Q: What does ML-r2SCAN+rVV10 give for CaGe3Te4 (R3m) (at 300 K)?
A: The median phonon mean free path for heat conduction is 6.3 nm.